# Surrogate-model predictions for possibly hypothetical materials (not calculations)

Formula	Symmetry	Case	Functional	Remark	Result
Sr₂PaP₃	C2/m, No. 12	protactinium interstitial	an ML model of the study of a defect (r2SCAN+rVV10, against HSE06's band edges)	further charges may be stable	formation energy of the defect with the Fermi level at mid-gap, under growth conditions that favour it 1.42 eV
Na4Sb2W4O17	Cm	interstitial H, in the growth that favours it most	ML-r2SCAN with HSE06 band edges	further charges may be stable	energy of defect formation with the Fermi level at the gap centre 0.30 eV
HfNCl	R-3m	interstitial N, in the growth that favours it most	ML-r2SCAN+rVV10 with HSE06 band edges	further charges may be stable	energy of defect formation with the Fermi level at the gap centre 3.88 eV
YFeO₃	Pnma, No. 62	iron interstitial, in the growth limit that most favours this defect	ML-r2SCAN with HSE06 band edges	further charges may be stable	energy of defect formation with the Fermi level at the gap centre 2.44 eV
kesterite AgCuZnSnSe₄	-	antimony-for-tin substitution, in the growth limit that most favours this defect	ML-r2SCAN+rVV10 with HSE06 band edges	further charges may be stable	energy of defect formation with the Fermi level at the gap centre 0.70 eV
ZnP₂S₆	C2/c, No. 15	fluorine-for-sulfur substitution, in the growth limit that most favours this defect	ML-r2SCAN with HSE06 band edges	further charges may be stable	energy of defect formation with the Fermi level at the gap centre 1.17 eV
Lu(TeO₃)F	P2₁/m, No. 11	oxygen interstitial, in the growth limit that most favours this defect	ML-r2SCAN with HSE06 band edges	further charges may be stable	energy of defect formation with the Fermi level at the gap centre 1.25 eV
AlWO₄	C2/m, No. 12	interstitial hydrogen atom, in the growth limit that most favours this defect	ML-r2SCAN with HSE06 band edges	further charges may be stable	energy of defect formation with the Fermi level at the gap centre 0.53 eV
YSbSe₃	P2₁/m, No. 11	antimony antisite on the selenium site, in the growth limit that most favours this defect	ML-r2SCAN+rVV10 with HSE06 band edges	further charges may be stable	energy of defect formation with the Fermi level at the gap centre 0.95 eV
As4Se4	P21/c	interstitial Ag	an ML model of the study of a defect (r2SCAN+rVV10, against HSE06's band edges)	further charges may be stable	formation energy of the defect with the Fermi level at mid-gap, under growth conditions that favour it 0.95 eV
LuNbO4	I41/a	N on O's site, in the growth that favours it most	ML-r2SCAN with HSE06 band edges	further charges may be stable	energy of defect formation with the Fermi level at the gap centre 1.85 eV
RbGdTe₂O₈	C2/c, No. 15	nitrogen-for-oxygen substitution, in the growth limit that most favours this defect	ML-r2SCAN with HSE06 band edges	further charges may be stable	energy of defect formation with the Fermi level at the gap centre 4.61 eV